Surrogate-model predictions

{"formula": "NdRhO3 (001) on top of GdScO3 (001)", "xc": "surrogate r2SCAN+rVV10", "work of separation [J m-2]": 3.4}
{"formula": "TiN (001)/ZrC (110) interface", "xc": "surrogate r2SCAN+rVV10", "remark": "this method has passed no lab check, and failed one on pairs that react", "work of separation [J m-2]": 2.6}
{"formula": "C2/m Nb2Se(001) on P4/nmm BiOI(001)", "xc": "surrogate r2SCAN+rVV10", "remark": "this method failed a lab check: work of separation", "work of separation [J m-2]": 0.5}
{"formula": "LuIr2 (110) on top of NdHg (110)", "xc": "surrogate r2SCAN+rVV10", "work of separation [J m-2]": 3.5}
{"formula": "Pt (001)/MoSi2 (001) interface", "xc": "surrogate r2SCAN+rVV10", "remark": "this method has passed no lab check, and failed one on pairs that react", "work of separation [J m-2]": 5.3}
{"formula": "I-42d ZnGeAs2(110) on P-4m2 Si3Ge(112) [diamond structure (110)]", "xc": "surrogate r2SCAN+rVV10", "work of separation [J m-2]": 2.4}
{"formula": "GdScO3 (100) on top of ε-GaSe (0001)", "xc": "surrogate r2SCAN+rVV10", "work of separation [J m-2]": 0.4}
{"formula": "TiAl3 (101) on top of BaSb2O6 (11-20)", "xc": "surrogate r2SCAN+rVV10", "remark": "this method failed a lab check: work of separation", "work of separation [J m-2]": 3.3}
{"formula": "SrIn2O4 (100) on top of K2Te (111)", "xc": "surrogate r2SCAN+rVV10", "work of separation [J m-2]": 0.8}
{"formula": "HoHg (111) on top of Pd3S (001)", "xc": "surrogate r2SCAN+rVV10", "work of separation [J m-2]": 3.7}
{"formula": "I-42d CuInSe2(110) on Fm-3m Tl2PtCl6(100)", "xc": "surrogate r2SCAN+rVV10", "work of separation [J m-2]": 0.3}
{"formula": "Pd5B2 (100) on top of TiO2 (100) (P4_2/mnm)", "xc": "surrogate r2SCAN+rVV10", "remark": "this method failed a lab check: work of separation", "work of separation [J m-2]": 1.1}
{"formula": "TbZn (100) on top of Pd (110)", "xc": "surrogate r2SCAN+rVV10", "work of separation [J m-2]": 4.5}
{"formula": "Pd (111)/NiGe (210) interface", "xc": "surrogate r2SCAN+rVV10", "remark": "this method has passed no lab check, and failed one on pairs that react", "work of separation [J m-2]": 3.4}
{"formula": "P-6m2 WC(10-11) on Immm K2PtS2(011)", "xc": "surrogate r2SCAN+rVV10", "remark": "this method failed a lab check: work of separation", "work of separation [J m-2]": 0.9}
{"formula": "Cu2SiS3 (010) on top of InN (11-20)", "xc": "surrogate r2SCAN+rVV10", "work of separation [J m-2]": 1.2}
{"formula": "Fm-3m Al(100) on P63/mmc Os(10-11)", "xc": "surrogate r2SCAN+rVV10", "work of separation [J m-2]": 5.1}
{"formula": "Ta2Si (112) on top of CoGa3 (111)", "xc": "surrogate r2SCAN+rVV10", "work of separation [J m-2]": 3.5}
{"formula": "Ru (0001)/LaAlO3 (11−20) interface", "xc": "surrogate r2SCAN+rVV10", "remark": "this method failed a lab check: a work of adhesion's change between two substrates", "work of separation [J m-2]": 1.5}
{"formula": "SiO2 (100) (I-42d) on top of KBiS2 (10-14)", "xc": "surrogate r2SCAN+rVV10", "work of separation [J m-2]": 1.1}
{"formula": "HfSiO4 (101) on top of TiO2 (101) (I4_1/amd)", "xc": "surrogate r2SCAN+rVV10", "work of separation [J m-2]": 1.3}
{"formula": "Cmcm LaRh(010) on F-43m ZnS(100)", "xc": "surrogate r2SCAN+rVV10", "remark": "this method failed a lab check: work of separation", "work of separation [J m-2]": 1.4}
{"formula": "I4/mmm Gd2BiO2(101) on Fm-3m Al(100)", "xc": "surrogate r2SCAN+rVV10", "work of separation [J m-2]": 1.1}
{"formula": "Fd-3m LaNi2(111) on P63/mmc Ti(10-10)", "xc": "surrogate r2SCAN+rVV10", "work of separation [J m-2]": 3.1}
{"formula": "Cmcm CaPtO3(001) on Fm-3m RbCl(100)", "xc": "surrogate r2SCAN+rVV10", "work of separation [J m-2]": 0.7}
{"formula": "NaLuS2 (10-14) on top of Cu2CdSnS4 (001)", "xc": "surrogate r2SCAN+rVV10", "work of separation [J m-2]": 0.8}
{"formula": "P6/mmm TaB2(10-11) on Fm-3m Co(111)", "xc": "surrogate r2SCAN+rVV10", "work of separation [J m-2]": 4.4}
{"formula": "I4/mmm In(001) on I4/m Zr5Te4(110)", "xc": "surrogate r2SCAN+rVV10", "work of separation [J m-2]": 1}
{"formula": "K2HgO2 (001) on top of tetragonal HfO2 (001)", "xc": "surrogate r2SCAN+rVV10", "work of separation [J m-2]": 0.3}
{"formula": "Sr2Si (100) on top of SrO2 (001)", "xc": "surrogate r2SCAN+rVV10", "work of separation [J m-2]": 0.8}
{"formula": "KLaTe2 (0001) on top of Ag2BaSnS4 (010)", "xc": "surrogate r2SCAN+rVV10", "work of separation [J m-2]": 0.3}
{"formula": "ScAl3 (111) on top of Pd (110)", "xc": "surrogate r2SCAN+rVV10", "work of separation [J m-2]": 4.3}